Estimated by a model fitted to DFT

compound; theory; remark; work of separation [J/m²]
R-3m RbErO2(10-14) on R-3m RbLaSe2(0001); surrogate r2SCAN+rVV10; -; 0.34
R-3c GaF3(01-12) on P63mc AlN(11-20); surrogate r2SCAN+rVV10; -; 2.37
Pd(111) on ZnF2(100) (rutile structure); surrogate r2SCAN+rVV10; this method has passed no lab check, and failed one on pairs that react; 0.57
TiSi2(001) [Fddd]/rhombohedral B13C2(0001) interface; surrogate r2SCAN+rVV10; -; 3.5
Ce(111) coating on VSi2(0001) (C40 type); surrogate r2SCAN+rVV10; this method has passed no lab check, and failed one on pairs that react; 3
orthorhombic RuSb2(010)/rhombohedral MgAl2Se4(0001) interface; surrogate r2SCAN+rVV10; -; 0.28
Pnma ZrGe(010) on R3c Ag3AsSe3(11-20); surrogate r2SCAN+rVV10; this method failed a lab check: work of separation; 1.62
cubic Co2FeAl(100)/tetragonal TaRu(101) interface; surrogate r2SCAN+rVV10; -; 4.65
cubic YbHg(100)/tetragonal ZnCN2(110) interface; surrogate r2SCAN+rVV10; this method failed a lab check: work of separation; 1.41
Cmcm Pd3Te2(010) on Pm-3m KTaO3(110); surrogate r2SCAN+rVV10; this method failed a lab check: work of separation; 0.93
hexagonal Hf5Si3(10-10)/HfO2(010) [Pbca] interface; surrogate r2SCAN+rVV10; this method failed a lab check: work of separation; 2.76
Pm-3m PaIr3(100) on R-3m CuInO2(01-12); surrogate r2SCAN+rVV10; this method failed a lab check: work of separation; 2.32
rhombohedral GeTe(11-20)/hexagonal BaAgP(10-12) interface; surrogate r2SCAN+rVV10; -; 1.12
trigonal IrGe4(0001)/cubic NaI(100) interface; surrogate r2SCAN+rVV10; this method failed a lab check: work of separation; 0.31
orthorhombic LaYO3(001)/cubic ZnGa2O4(110) interface; surrogate r2SCAN+rVV10; -; 2.21
hexagonal RhTe(10-10)/cubic YPd3(111) interface; surrogate r2SCAN+rVV10; -; 1.74
P4/mmm FePd(101) on Pm-3m Cu3Au(111); surrogate r2SCAN+rVV10; -; 3.4
cubic Ta(110)/hexagonal La(0001) interface; surrogate r2SCAN+rVV10; -; 2.83
I4/mcm Hf2Si(001) on P63/mmc TlInS2(0001); surrogate r2SCAN+rVV10; this method failed a lab check: work of separation; 0.9
tetragonal Ta2Si(112)/cubic PbSe(111) interface; surrogate r2SCAN+rVV10; this method failed a lab check: work of separation; 2.03
tetragonal YVO4(100)/monoclinic V2O5(001) interface; surrogate r2SCAN+rVV10; -; 0.51
tetragonal Ta2B(001)/orthorhombic SrHfO3(010) interface; surrogate r2SCAN+rVV10; this method failed a lab check: work of separation; 2.58
tetragonal FePt(001)/cubic BaSe(100) interface; surrogate r2SCAN+rVV10; this method failed a lab check: work of separation; 1.03
hexagonal BaAg5(11-21)/cubic LaNi2(100) interface; surrogate r2SCAN+rVV10; -; 2.29